# Estimates from a network trained on simulations for possibly hypothetical materials

At the ML-DFT (r2SCAN) level, Mg3Hf2TaN6 in C2/m, #12 shows an electronic DOS at the Fermi energy of 0.15 per eV per atom.
According to ML-r2SCAN+rVV10, Y4PtTe2Se in P2/m, #10 has an electronic DOS at the Fermi energy of 0.52 per eV per atom.
At the ML-DFT (r2SCAN) level, Mn2GeS4 in Fd-3m shows an electronic DOS at the Fermi energy of 0.10 per eV per atom.
According to ML-DFT (r2SCAN), La3TeS2 in C2/c has an electronic DOS at the Fermi energy of 0.55 per eV per atom.
At the ML-DFT (r2SCAN) level, PdCu5Ga2 in Pbam, #55 shows an electronic DOS at the Fermi energy of 0.34 per eV per atom.
According to ML-DFT (r2SCAN), ScMgPt2 in P4/mmm has an electronic DOS at the Fermi energy of 0.34 per eV per atom.
At the ML-DFT (r2SCAN) level, EuAu2In4 in Pnma shows an electronic DOS at the Fermi energy of 0.38 per eV per atom.
According to ML-DFT (r2SCAN), Ta6NiAg in Pm-3, #200 has an electronic DOS at the Fermi energy of 1.2 per eV per atom.
At the ML-DFT (r2SCAN) level, CuZrVS4 in Pmma, #51 shows an electronic DOS at the Fermi energy of 0.26 per eV per atom.
According to ML-DFT (r2SCAN), DyMn6Au6 in P6/mmm has an electronic DOS at the Fermi energy of 0.43 per eV per atom.
At the ML-r2SCAN+rVV10 level, CeYbSe3 in Cmcm shows an electronic DOS at the Fermi energy of 1.3 per eV per atom.
According to ML-DFT (r2SCAN), La2AuAg in P2_1/m, #11 has an electronic DOS at the Fermi energy of 0.67 per eV per atom.
According to ML-DFT (r2SCAN), YPS in I4/mmm, #139 has an electronic DOS at the Fermi energy of 0.11 per eV per atom.
According to ML-r2SCAN+rVV10, Ca8PtAg2 in C2/m, #12 has an electronic DOS at the Fermi energy of 0.8 per eV per atom.
According to ML-DFT (r2SCAN), Co4CuGa11 in P2/m, #10 has an electronic DOS at the Fermi energy of 0.28 per eV per atom.
According to ML-DFT (r2SCAN), FeRh4Ga2 in R-3m, #166 has an electronic DOS at the Fermi energy of 0.36 per eV per atom.
At the ML-DFT (r2SCAN) level, MnNbZn12Cu in C2/m, #12 shows an electronic DOS at the Fermi energy of 0.29 per eV per atom.
At the ML-r2SCAN+rVV10 level, Ba3Rh2In3 in Cmcm, #63 shows an electronic DOS at the Fermi energy of 0.68 per eV per atom.
At the ML-DFT (r2SCAN) level, Zr2Mn4Ga3N3 in C2/c shows an electronic DOS at the Fermi energy of 0.34 per eV per atom.
At the ML-r2SCAN+rVV10 level, Li3AgSn in R3m, #160 shows an electronic DOS at the Fermi energy of 0.20 per eV per atom.
According to ML-DFT (r2SCAN), Fe4Cu5 in I4/mmm has an electronic DOS at the Fermi energy of 0.54 per eV per atom.
At the ML-DFT (r2SCAN) level, Mg5Fe4Sn in P4/mmm, #123 shows an electronic DOS at the Fermi energy of 0.56 per eV per atom.
According to ML-DFT (r2SCAN), Sc2Ag12Al5 in R-3m, #166 has an electronic DOS at the Fermi energy of 0.39 per eV per atom.
According to ML-r2SCAN+rVV10, NpAsTe in P4/nmm has an electronic DOS at the Fermi energy of 0.36 per eV per atom.